Approximate values from a learned model for materials that may not exist (not first-principles results).

Within ML-r2SCAN+rVV10 and HSE06, cubic MnTe (Fm3̄m, no. 225) is found to have an ε(0) of 27.6.
Within ML-r2SCAN0, tetragonal Sr₂TiO₄ (P4₂/ncm, no. 138) is found to have an ε(0) of 40.4.
monoclinic CdV₂O₆ (C2/c, no. 15) was studied in ML-r2SCAN+U, where its ε(0) equals 8.7.
Na2TiTaSi2O8(PO4) (Cc) was studied in ML-PBE0, where its ε(0) equals 14.5.
Within ML-r2SCAN, tetragonal Ca₇PbSe₆S₂ (P4/mmm, no. 123) is found to have an ε(0) of 18.4.
Within ML-PBEsol+U, monoclinic InCu₂O₄ (C2/c, no. 15) is found to have an ε(0) of 15.3.
Within ML-r2SCAN, AsS2 (P21/c) is found to have an ε(0) of 9.8.
monoclinic KNbS₅ (P2₁/c, no. 14) was studied in ML-r2SCANh, where its ε(0) equals 8.8.
Within ML-r2SCAN+U and HSE06, Sr3Ni3O11 (I-42m) is found to have an ε(0) of 13.0.
orthorhombic Pr₄O₄(AsO₄)Br (Pmn2₁, no. 31) was studied in ML-r2SCAN, where its ε(0) equals 17.1.
cubic NaSbTe₂ (Fd3̄m, no. 227) was studied in ML-r2SCAN and r2SCAN+rVV10, where its ε(0) equals 86.
Within ML-r2SCAN, hexagonal KInO₂ (P6₃/mmc, no. 194) is found to have an ε(0) of 9.7.
Within ML-r2SCAN and r2SCAN+rVV10, trigonal Pd₃As₂S₈ (P3̄m1, no. 164) is found to have an ε(0) of 7.8.
Within ML-r2SCAN and r2SCAN+rVV10, trigonal Ca₃Te₂Se (P3̄m1, no. 164) is found to have an ε(0) of 11.2.
monoclinic Na₂(SH)I (P2₁/m, no. 11) was studied in ML-r2SCANh, where its ε(0) equals 6.7.
tetragonal GdCuW₂O₈ (P4̄, no. 81) was studied in ML-r2SCAN, where its ε(0) equals 17.3.